Machine-learning estimates, not calculations

Interstitial K next to interstitial Na in alpha-quartz SiO2 (P3221) was studied in surrogate HSE06 (remark: shallow levels aren't counted), where its transition level below conduction band (+2/0) equals 2.65 eV.

Within ML-HSE06, a complex of Ga at an interstitial site and a single Y atom replacing Ga at nearest-neighbour separation in wurtzite GaN (P63mc) (remark: shallow levels aren't counted) is found to have a charge transition level (+1/-1) below the conduction band minimum of 0.1 eV.

Within ML-HSE06, a Hf atom at an interstitial site beside La replacing a Hf atom in HfO2 (Pca21) (remark: shallow levels aren't counted) is found to have a -1/-2 transition level relative to the CBM (downward) of 0.83 eV.

Within ML-predicted HSE06, the Sb_C substitutional defect in the first coordination shell of an interstitial Mn atom in 4H-SiC (P63mc) (remark: shallow levels aren't counted) is found to have a +3/+2 level below the conduction band minimum of 2.63 eV.

A Be interstitial next to an extra, interstitial O atom in silicon was studied in ML-HSE06 (remark: shallow levels aren't counted), where its +2/0 thermodynamic level below the CBM equals 0.68 eV.